A fitted model's guesses for real and hypothetical materials (not simulated directly).

[ML-DFT-r2SCAN] Sc₂NbIn [P4/mmm]: estimated band gap = 0.00 eV
[ML-DFT-r2SCAN] HfZrRuO₆ [I4/mmm]: estimated band gap = 0.22 eV
[ML-r2SCAN+U] Zn3Ni3(AsO4)4 [P21/c]: estimated band gap = 2.87 eV
[ML-r2SCAN+D4] SbGeTe₃ [P4₁2₁2]: estimated band gap = 0.30 eV
[ML-DFT-r2SCAN] Ca₂Zr₄Ru₃O₂ [Pmn2₁]: estimated band gap = 0.00 eV
[ML-vdW-DF-cx] Bi2TlTe4 [R-3m]: estimated band gap = 0.00 eV
[ML-vdW-DF3-opt2] Au₆GeSbSeS [I4mm]: estimated band gap = 0.00 eV
[ML-DFT-r2SCAN] La₃PdCu₂ [P4/mmm]: estimated band gap = 0.00 eV